# ML estimates for possibly hypothetical materials

compound, space group, method, hole eff. mass [m_e]
MgCaAsBr, R-3m, ML-r2SCAN+rVV10, 1.2
Se2Ir2GaSb, I-42d, ML-r2SCAN, 0.5